Neural-network predictions for real and hypothetical materials

Crystal, Space group, System, Functional, Remark, Result
TiNbPd4, Pmmm, (001) face, ML-DFT-r2SCAN, -, E_vac − E_F 4.7 eV
92.2SiO2·3.6Sc2O3·4.1SrO glass, -, -, ML-DFT-r2SCAN, a learned potential made the glass, formation energy per atom (ΔE_f) -3.0 eV atom⁻¹